Machine-learning estimates, not calculations

| crystal | symmetry | system | method | remark | result |
|---|---|---|---|---|---|
| orthorhombic Si2N2O | - | F on O's site next to Te on N's site | ML-HSE06 | - | binding energy of the -2 complex 0.46 eV |
| HfO2 | - | In_Hf–V_Hf pair with charge -5, monoclinic | surrogate r2SCAN | - | long-range migration barrier 2.27 eV |
| quartz (SiO2) | P3221 | Ag_Si-Sn_Si pair | ML-estimated HSE06 | shallow levels aren't counted | position of the -1/-2 level above the VBM 3.42 eV |
| SnO2 | P42/mnm | migration of interstitial gallium, rutile, charge +1 | ML-estimated HSE06 | - | migration enthalpy 0.77 eV |